ML estimates for real and hypothetical materials.

Compound & Space group & Functional & Estimated absorption onset relative to the band gap [eV] \\
\hline
NaTaCoMoRhO$_9$ & #14 & ML-r2SCAN shifted to the HSE06 gap & 0.114 \\
Mg(H2PO2)2·6H2O & P42/nmc & ML-r2SCAN+rVV10 shifted to the HSE06 gap & 0.416 \\
Ge10H17N3O5 & P-1 & ML-r2SCAN+rVV10 shifted to the HSE06 gap & 0.139 \\
TlTeH & #63 & ML-r2SCAN shifted to the HSE06 gap & 0.495 \\
CaCuScTe$_3$ & #62 & ML-r2SCAN shifted to the HSE06 gap+SOC & 0.335 \\
Hf$_2$ScNb$_3$Ge$_2$O$_{16}$ & #2 & ML-r2SCAN shifted to the HSE06 gap & 0.093 \\
Bi$_3$TiTaO$_9$ & #4 & ML-r2SCAN shifted to the HSE06 gap+SOC & 0.257 \\
GaBi(AsO$_4$)$_2$ & #2 & ML-r2SCAN shifted to the HSE06 gap+SOC & 0.223 \\
Hf$_2$Ti$_3$Cr$_2$Ge$_2$O$_{17}$ & #2 & ML-r2SCAN+U shifted to the HSE06 gap & 0.158 \\
Sr$_2$PbSe$_4$ & #14 & ML-r2SCAN+rVV10 shifted to the HSE06 gap & 0.102 \\
RbAsBr4 & P1 & ML-r2SCAN+rVV10 shifted to the HSE06 gap & 0.085 \\
Li2BaGeOSe3 & Cm & ML-r2SCAN+rVV10 shifted to the HSE06 gap & 0.687 \\
YGa$_3$O$_6$ & #6 & ML-r2SCAN shifted to the HSE06 gap & 0.216 \\
C$_{12}$H$_7$ClFN$_3$ & #2 & ML-r2SCAN+rVV10 shifted to the HSE06 gap & 0.060 \\
C$_{24}$H$_{23}$NO$_5$Mo & #1 & ML-r2SCAN+rVV10 shifted to the HSE06 gap & 0.018 \\
BaCaCoF$_6$ & #163 & ML-r2SCAN+U shifted to the HSE06 gap & 2.228 \\
CaAg$_2$TiF$_8$ & #82 & ML-r2SCAN shifted to the HSE06 gap & 0.042 \\
Cs$_2$SiCl$_6$ & #225 & ML-r2SCAN+rVV10 shifted to the HSE06 gap & 0.557 \\
Tl$_2$ZnBr$_4$ & #62 & ML-r2SCAN+rVV10 shifted to the HSE06 gap & 0.141 \\
sodium metaaluminate & #2 & ML-r2SCAN shifted to the HSE06 gap & 0.392 \\
CsFeW$_2$O$_8$ & #164 & ML-r2SCAN+U shifted to the HSE06 gap & 0.110 \\
Br6KNp & R-3 & ML-r2SCAN+rVV10 shifted to the HSE06 gap & 0.134 \\
Y2F2Br3Cl & P3m1 & ML-r2SCAN+rVV10 shifted to the HSE06 gap & 0.284 \\
LiSrLuS$_3$ & #63 & ML-r2SCAN shifted to the HSE06 gap & 0.750 \\
CdSnCl4 & C2/m & ML-r2SCAN+rVV10 shifted to the HSE06 gap & 0.419 \\
ordered Mg$_{0.75}$Zn$_{0.25}$Sb$_2$O$_6$ & #113 & ML-r2SCAN+U shifted to the HSE06 gap & 0.725 \\
Rb$_2$CdSnCl$_6$ & #148 & ML-r2SCAN+rVV10 shifted to the HSE06 gap & 0.758 \\
Sc$_2$(TeO$_3$)F$_2$ & #62 & ML-r2SCAN shifted to the HSE06 gap & 0.176 \\
yttrium oxide nitrate & #39 & ML-r2SCAN+rVV10 shifted to the HSE06 gap & 0.314 \\
AgC10PF14 & Cmce & ML-r2SCAN+rVV10 shifted to the HSE06 gap & 0.230 \\
LiGeO(AsO4) & P-1 & ML-r2SCAN+U shifted to the HSE06 gap & 0.501 \\
C$_{12}$H$_8$RuSb$_2$O$_5$ & #2 & ML-r2SCAN+rVV10 shifted to the HSE06 gap & 0.073 \\